ML estimates for possibly hypothetical materials (not calculations).

ML-HSE06 + SOC run on In0.875Ga0.125P/In0.3125Al0.25Ga0.4375As0.8125Sb0.1875 heterojunction, coherently strained to (001)-oriented InAs (remark: this method failed a lab check) finished: CBO (In0.3125Al0.25Ga0.4375As0.8125Sb0.1875 − In0.875Ga0.125P) = -0.02 eV